# ML estimates for known or invented materials (not first-principles results)

Calculations on trigonal Pt2NiTi3Ca5 [P3m1] with ML-r²SCAN yield an average linear thermal expansion coefficient at 300 K of 13 ppm/K.
With ML-r²SCAN, quasi-harmonic to first order, we obtain for orthorhombic Zr3AsN [Cmcm] an average linear CTE at 300 K (r2SCAN) of 7 ppm/K.
Calculations on Heusler FeCo2Si with ML-r²SCAN yield an average linear thermal expansion coefficient at 300 K of 8 ppm/K.
With ML-r²SCAN, quasi-harmonic to first order, we obtain for monoclinic La8CN3 [C2/m] an average linear CTE at 300 K (r2SCAN) of 9 ppm/K.
Calculations on Mn6NiRh [P4/mmm] with ML-r²SCAN, quasi-harmonic to first order yield an average linear CTE at 300 K (r2SCAN) of 13 ppm/K.
With ML-r²SCAN, we obtain for Ta3Se4 [P63/m] an average linear thermal expansion coefficient at 300 K of 9 ppm/K.
With ML-r²SCAN, we obtain for orthorhombic CuLiSr2B2S3 [Pmm2] an average linear thermal expansion coefficient at 300 K of 15 ppm/K.
With ML-r²SCAN+rVV10, quasi-harmonic to first order, we obtain for trigonal AlLiP2Te6 [P-31c] an average linear CTE at 300 K (r2SCAN) of 17 ppm/K.
Calculations on tetragonal InGaRh2 [I4/mmm] with ML-r²SCAN yield an average linear thermal expansion coefficient at 300 K of 12 ppm/K.
With ML-r²SCAN+rVV10, quasi-harmonic to first order, we obtain for orthorhombic BeCdTe2 [Pna21] an average linear CTE at 300 K (r2SCAN) of 8 ppm/K.
With ML-r²SCAN, quasi-harmonic to first order, we obtain for monoclinic TiGa10Ba3O20 [C2/m] an average linear CTE at 300 K (r2SCAN) of 7 ppm/K.
With ML-r²SCAN, we obtain for trigonal Li3Ba6AsSe4S9 [P3m1] an average linear thermal expansion coefficient at 300 K of 19 ppm/K.